Estimates for ideal, clean interfaces

R-3m Bi2Te2Se(0001) on R-3m YOF(0001) | surrogate r2SCAN+rVV10 | interfacial work of separation: 0.2 J m-2
tetragonal Zr<sub>2</sub>Ni(101)/cubic YbPd(111) junction | surrogate r2SCAN+rVV10 | interfacial work of separation: 3.2 J m-2